Neural-network predictions for materials that may not exist

ML-r2SCAN+rVV10 predicts that a film of TlBiTe2(0001) on ScAl3N4(010) [wurtzite (11-20)] (remark: this method failed a lab check) has a work of interfacial separation of 0.45 J/m².

ML-r2SCAN+rVV10 predicts that a film of V5Si3(110) on cubic ZrO2(111) (remark: this method failed a lab check) has a work of interfacial separation of 2.11 J/m².

ML-r2SCAN+U gives GdScCo3 (Pnma) an average linear thermal expansion coefficient at 300 K of 11.2 ppm/K.

ML-DFT-r2SCAN gives BaCaZrSnO6 (331) (F-43m) a valence band maximum below the vacuum level of 5.38 eV.

ML-DFT-r2SCAN predicts that RhZn2 (I4_1/amd) has a rigidity modulus of 61 GPa.

ML-r2SCAN+U+rVV10 predicts that Li4FeCl6Br (Cm) has an effective mass of holes of 2.93 m₀.

ML-DFT-HSE06 predicts that amorphous silicon scandium oxynitride (Si0.82Sc0.18O1.163N0.498) (remark: a learned potential made the glass) has an estimated bandgap energy with band tails included of 4.36 eV.

ML-DFT-HSE06 predicts that NbCoS4 (Cmm2) has an estimated band gap of 0.50 eV.